# Output of a DFT surrogate for possibly hypothetical materials (not simulated directly)

With ML-DD-RSH-CAM, we obtain for the point defect V_{Li} in Li2BeSnS4 (space group #121) (remark: further charges may be stable) an acceptor level (0/-1) below Ec of 2.55 eV.

With ML-r2SCAN with HSE06 band edges, we obtain for N on O's site in CaBi2O4 (space group C2/m) (remark: further charges may be stable) an acceptor level (0/-1) below Ec of 1.69 eV.

With ML-DD-RSH-CAM, we obtain for the point defect Sb_{Se} in Cs2Sb2Se3S (space group #61) (remark: further charges may be stable) an acceptor level (0/-1) below Ec of 1.28 eV.

With ML-r2SCAN with HSE06 band edges, we obtain for the point defect As_{P} in Li2Mg3SnP4 (space group #121) (remark: further charges may be stable) an acceptor level (0/-1) below Ec of 0.01 eV.

Calculations on the point defect C_{As} in magnesium silicon arsenide (space group #122) with ML-r2SCAN+rVV10 with HSE06 band edges (remark: further charges may be stable) yield an acceptor level (0/-1) below Ec of 1.72 eV.

Calculations on the point defect C_{Bi} in CaBi2 (space group #14) with ML-r2SCAN+rVV10 with HSE06 band edges (remark: further charges may be stable) yield an acceptor level (0/-1) below Ec of 0.46 eV.

With ML-r2SCAN with HSE06 band edges, we obtain for the point defect N_{As} in Zn2Si2SbAs3 (space group #5) (remark: further charges may be stable) an acceptor level (0/-1) below Ec of 0.27 eV.

Calculations on the point defect N_{Te} in Ag2Al2TeSe3 (space group #5) with ML-DFT-HSE06 (remark: further charges may be stable) yield an acceptor level (0/-1) below Ec of 2.13 eV.

Calculations on Au vacancy in Ga5Te4Au5S6 (space group P4bm) with ML-DFT-HSE06 (remark: further charges may be stable) yield an acceptor level (0/-1) below Ec of 1.54 eV.

With ML-DFT-HSE06, we obtain for the point defect Te_{Ag} in Ca5Ag2Te6 (space group #55) (remark: further charges may be stable) an acceptor level (0/-1) below Ec of 1.07 eV.

With ML-r2SCAN+rVV10 with HSE06 band edges, we obtain for the point defect Pb_{Tl} in Li2Tl2Se3S (space group #5) (remark: further charges may be stable) an acceptor level (0/-1) below Ec of 0.26 eV.

With ML-r2SCAN+rVV10 with HSE06 band edges, we obtain for Mg on Ga's site in Cu2InGaTe2Se2 (space group C2) (remark: further charges may be stable) an acceptor level (0/-1) below Ec of 0.97 eV.